Values estimated by a neural network for known or invented materials.

compound, space group, theory, G [GPa]
Li5NbO4, C2/c, ML-DFT-r2SCAN, 72
tetragonal FeMnLaSi, P4/mmm, ML-DFT-r2SCAN, 41.0
monoclinic Sr3As14, P2_1/c, ML-r2SCAN+rVV10, 13.5
cubic Si4NbN7, F-43m, ML-DFT-r2SCAN, 127